Predictions of a model fitted to DFT for possibly hypothetical materials (not calculations).

1. LaScO3 (lanthanum scandium oxide) in Pnma, orthorhombic, (100) surface: an ML model of the study of adsorption in HSE06 (starting from r2SCAN's structures) S adsorption energy (HSE06) 0.20 eV
2. In4HfSe8 (indium hafnium selenide) in R3m, rhombohedral, (10-11) surface, from the bulk band edges: ML-r2SCAN+rVV10 ionisation energy 5.88 eV
3. film of iron(110) on MoSi-terminated W5Si3-structured pentamolybdenum trisilicide (110): ML-r2SCAN+rVV10 (remark: this method failed a lab check) work of separation W_sep 4.52 J m-2
4. Ir(111) on NiGe(111) (MnP structure): ML-r2SCAN+rVV10 (remark: this method failed a lab check) work of separation W_sep 3.52 J m-2
5. amorphous As16Ge21Si63: an ML model of a learned potential density 4.08 g cm⁻³
6. La0.5Y0.5Al0.5In0.5O3/lanthanum scandate heterojunction grown on LaAl0.75Y0.25O3(001): an ML model of a dielectric-dependent hybrid + SOC (remark: this method failed a lab check) hole barrier from La0.5Y0.5Al0.5In0.5O3 into LaScO3 -0.31 eV
7. amorphous Se72Ti21Zn7 oxide: ML-r2SCAN (remark: a learned potential made the glass) εs 12.5
8. In0.3125Al0.6875As/MgS0.25Se0.4375Te0.3125 heterojunction grown on MgTe(001): ML-HSE06 + SOC (remark: this method failed a lab check) hole barrier from In0.3125Al0.6875As into MgS0.25Se0.4375Te0.3125 1.02 eV